At the ML-r2SCAN meta-GGA level, NbRhP in No. 189 shows an elastic tensor component C44 of 106 GPa.
At the ML-r2SCAN+rVV10 level, Cu2MnV3Se2Zn6 in No. 160 shows a magnitude of the spin polarisation P at the Fermi energy of 1 %.
According to ML-r2SCAN meta-GGA, K2Pt2Te in No. 6 has an absorption cross section per unit volume of a small sphere in water from 700 to 1350 nm of 4.4 μm²/μm³.
At the ML-r2SCAN+rVV10 level, the GeS(100) surface in No. 19 (from the bulk band edges) shows an E_vac − E_CBM of 3.8 eV.
At the ML-r2SCAN+rVV10 shifted to the HSE06 gap level, Rb2VTeSe2 in C2/m shows an ideal solar cell efficiency η (thickness L = 0.5 μm, direct absorption) of 17 %.
At the ML-r2SCAN + SOC level, SnGe2S6 in No. 146 shows a r2SCAN gap with SOC of 1.9 eV.
At the ML-r2SCAN meta-GGA level, FeSnGaAl in No. 47 shows a colour parameter L* of 81.
According to ML-r2SCAN meta-GGA, LiY2Mg16 in R3m has a Young's modulus E of 69 GPa.
According to ML-r2SCAN meta-GGA, BaZn2V2O8 in No. 2 has a mass density of 4.4 g/cm^3.
According to ML-r2SCAN meta-GGA, SmCu2O4 in No. 12 (remark: 4f moments left out) has a highest magnetic moment on any atom of 0.5 μB.
At the ML-r2SCAN meta-GGA level, a neutral O vacancy in Ca3Ru2O7 in Ccce shows a change in total cell magnetization due to one vacancy of 0.00 μB.
At the ML-r2SCAN meta-GGA level, ScTiSi2 in No. 71 shows a max. plasma freq. of 3.2 eV.
According to ML-r2SCAN meta-GGA, Tl5PbBa3 in No. 123 has a total magnetic moment per atom of 0.00 Bohr magnetons per atom.
According to ML-r2SCAN+rVV10, Sn5Se8 in No. 12 has a N(E_F) of 0.19 per eV per atom.
According to ML-r2SCAN meta-GGA, Mg6Sc6H5Au5 in No. 46 has a colour parameter L* of 76.
According to ML-r2SCAN meta-GGA, Ru4MnGa5 in No. 123 has an E_coh per atom of 4.6 eV per atom.
According to ML-r2SCAN+rVV10, SiGeWO7 in No. 2 has an estimated minimum direct energy gap of 3.1 eV.
According to ML-r2SCAN+rVV10, CoSnSe in No. 67 has a 633 nm reflectance of 47 %.
According to ML-r2SCAN+rVV10, a film of TaSe3 (10-1) on monoclinic MoTe2 (001) has a work function difference (TaSe3 minus MoTe2) of 0.4 eV.
At the ML-r2SCAN meta-GGA level, Sr3WTe5 in No. 127 shows a minimum plasma energy ħω_p of 0.3 eV.
At the ML-r2SCAN with HSE06's shift level, amorphous Hf54Te26Pd20 oxide (remark: a learned potential made the glass; this method failed a lab check) shows a real part of the refractive index at 633 nm of 2.09.
At the ML-r2SCAN meta-GGA level, the Hf2TiTc(211) surface in No. 225 shows a direction-averaged surface stress (tensile positive) of 1.7 N/m.
At the ML-r2SCAN+rVV10 level, C16H8O9Sn3 in P-1 shows a hole density-of-states effective mass of 5 m_e.
At the ML-r2SCAN meta-GGA level, Pd6InGa in No. 123 shows an imaginary part of the dielectric constant due to interband transitions at 0.75 eV of 25.
At the ML-r2SCAN meta-GGA level, Sr2SiO3Cl2 in No. 87 shows an energy separation between the two lowest conduction bands of 0.9 eV.
According to ML-r2SCAN + SOC, SrAlSiN3 in No. 4 has a r2SCAN gap with SOC of 3.7 eV.
According to ML-r2SCAN meta-GGA, NiPd6Si in No. 65 has an E_coh per atom of 4.5 eV per atom.
At the ML-r2SCAN+rVV10 level, Pd4GaBi2 in No. 65 shows a width of the energy range where the principal components of Re ε differ in sign of 0.00 eV.
At the ML-r2SCAN+rVV10 level, amorphous Mg68Zn21Hf11 oxide (remark: a learned potential made the glass) shows a bond length (mean) of 2.03 angstrom.
At the ML-r2SCAN+rVV10 level, amorphous As62Al38 oxide (remark: a learned potential made the glass) shows an average cation coordination of 4.3.
According to ML-r2SCAN meta-GGA, Y2Pt2Sb3 in I4cm has a ħω of the lowest plasmon of 15 eV.